At the ML-r2SCAN level, HgGa4P4O [R3m] shows a highest LO frequency of the IR-active modes of 545 cm-1.

At the ML-r2SCAN+rVV10 and r2SCAN level, ThTe5 [Cm] shows a highest LO frequency of the IR-active modes of 177 cm-1.

At the ML-r2SCAN+U and HSE06 level, Au2BiO(PO4)2 [C2/c] shows a highest LO frequency of the IR-active modes of 1170 cm-1.

According to ML-r2SCAN, rhombohedral F<sub>6</sub>Li<sub>8</sub>S [R-3, No. 148] has a highest LO frequency of the IR-active modes of 626 cm-1.

According to ML-r2SCAN, orthorhombic GaLa<sub>3</sub>N<sub>2</sub>Se<sub>3</sub> [Pnma, No. 62] has a highest LO frequency of the IR-active modes of 613 cm-1.

At the ML-r2SCAN+rVV10 and r2SCAN level, orthorhombic Ga<sub>2</sub>Se<sub>2</sub>SrTe<sub>2</sub> [Cccm, No. 66] shows a highest LO frequency of the IR-active modes of 262 cm-1.

At the ML-r2SCAN level, monoclinic CsN<sub>6</sub>NbO<sub>12</sub> [P2, No. 3] shows a highest LO frequency of the IR-active modes of 1632 cm-1.

At the ML-r2SCAN level, orthorhombic Ag<sub>2</sub>N<sub>2</sub>Nb<sub>3</sub>O<sub>18</sub>Sc<sub>3</sub> [Pbcn, No. 60] shows a highest LO frequency of the IR-active modes of 1339 cm-1.

At the ML-r2SCAN level, LaGa3(BO3)4 [R32] shows a highest LO frequency of the IR-active modes of 1447 cm-1.

At the ML-PBEsol+U level, Lu2ZnRuO6 [C2/m] shows a highest LO frequency of the IR-active modes of 697 cm-1.

At the ML-r2SCAN+U and HSE06 level, triclinic Ca<sub>2</sub>FeO<sub>8</sub>P<sub>2</sub> [P-1, No. 2] shows a highest LO frequency of the IR-active modes of 1183 cm-1.

According to ML-r2SCAN and r2SCAN+rVV10, FrAs2SeS3 [P2/m] has a highest LO frequency of the IR-active modes of 420 cm-1.

According to ML-r2SCAN, Nd(HF)(BF4)2F [P21/m] has a highest LO frequency of the IR-active modes of 3301 cm-1.

According to ML-r2SCAN and r2SCAN+rVV10, rhombohedral Be<sub>4</sub>GeS<sub>4</sub>Te<sub>4</sub>Tl<sub>2</sub>Zn [R3, No. 146] has a highest LO frequency of the IR-active modes of 584 cm-1.

According to ML-r2SCAN and HSE06, orthorhombic LiTcO<sub>4</sub> (lithium pertechnetate) [Cmcm, No. 63] has a highest LO frequency of the IR-active modes of 1014 cm-1.

At the ML-r2SCAN level, alpha′-aluminum trihydride shows a highest LO frequency of the IR-active modes of 2058 cm-1.

According to ML-r2SCAN, monoclinic O<sub>5</sub>SnTi<sub>2</sub> [P2<sub>1</sub>/m, No. 11] has a highest LO frequency of the IR-active modes of 903 cm-1.

According to ML-r2SCAN+rVV10 and r2SCAN, monoclinic OPtS [C2/m, No. 12] has a highest LO frequency of the IR-active modes of 608 cm-1.

According to ML-r2SCAN+rVV10 and r2SCAN, tetragonal F<sub>22</sub>O<sub>4</sub>Te<sub>5</sub> [I4<sub>1</sub>/a, No. 88] has a highest LO frequency of the IR-active modes of 894 cm-1.

According to ML-r2SCAN+U and HSE06, TmAlO3 [Pnma] has a highest LO frequency of the IR-active modes of 775 cm-1.

At the ML-r2SCAN+U and HSE06 level, rhombohedral B<sub>4</sub>Fe<sub>3</sub>O<sub>12</sub>Sc [R32, No. 155] shows a highest LO frequency of the IR-active modes of 1418 cm-1.

At the ML-r2SCAN level, tetragonal K<sub>2</sub>O<sub>5</sub>S<sub>2</sub>Sc<sub>2</sub>Sr<sub>3</sub> [I4/mmm, No. 139] shows a highest LO frequency of the IR-active modes of 775 cm-1.

According to ML-r2SCAN, Al2(SeO4)3 [R-3] has a highest LO frequency of the IR-active modes of 1043 cm-1.

At the ML-r2SCAN and r2SCAN+rVV10 level, LaSCl [Pnma] shows a highest LO frequency of the IR-active modes of 318 cm-1.